These calculated values have been blurred a little, so none is exact

monoclinic HfO2, La on Hf's site next to Sn on Hf's site
functional: approximate HSE06
remark: the host may rearrange around La_Hf(+2)
binding energy for La_Hf(+2) + Sn_Hf(0) → La_Hf–Sn_Hf(+2): 0.59 eV

cuprite Cu2O, Cl_O-N_O complex
functional: approximate HSE06
remark: Cl_O–N_O can rearrange into a lower defect
binding energy (positive if they attract) (Cl_O(+1) + N_O(0) → Cl_O–N_O(+1)): 0.39 eV

wurtzite GaN (space group P63mc), Mn on Ga's site
functional: approximate HSE06
+2/+1 thermodynamic level below the CBM: 2.45 eV

cubic BAs (space group F-43m), As_B substitutional defect in the first coordination shell of the Si_B substitutional defect
functional: approximate HSE06
E(+2/+1) − E_VBM: 0.84 eV

SnO2 (space group P42/mnm), migration of interstitial F, rutile, charge +1
functional: approximate r2SCAN
migration barrier (along [1 1 0]): 1.56 eV

w-AlN, Ca on Al's site next to O on N's site
functional: approximate HSE06
binding energy of the 0 complex: 1.57 eV

diamond cubic Si, Au on Si's site next to interstitial Na
functional: approximate HSE06
binding energy of the pair in charge state 0: 0.46 eV

InP (space group F-43m), B(i) in charge state +3, zinc-blende
functional: approximate HSE06
remark: The lowest form's or the saddle's largest moves, in the smaller cell and then in HSE06, add up to over 0.8 Å, so HSE06's value is less sure
migration barrier (in all three dimensions): 1.67 eV